Machine-learning estimates, not calculations

- TiAl(110) on Co2AlSi2(0001): estimated r2SCAN+rVV10 work of separation 3.23 J/m²